formula  space group  system  theory  surface formation energy [J m-2]
(101)-oriented BaAu₂Sn₂ surface  I4/mmm  -  ML-r2SCAN+rVV10  0.84
Ra3Te2S  Immm  (101) surface  ML-r2SCAN+rVV10  0.51
(21-30)-oriented YPt₂Sn surface  P6₃/mmc  -  ML-r2SCAN+rVV10  1.63
(100)-oriented NaMg₄Sn₂ surface  P4₂/mnm  -  ML-r2SCAN  0.57